Properties predicted by machine learning for known or invented materials (not calculations):

Crystal & Symmetry & Case & Method & Surface formation energy [J/m2] \\
\hline
tetragonal Ir$_2$Si$_3$ & I4/m, tetragonal & (3 1 0) facet & ML-r2SCAN & 1.33 \\
orthorhombic TaMn$_3$B$_2$ & Fmm2, orthorhombic & (1 0 2) facet & ML-r2SCAN & 2.81 \\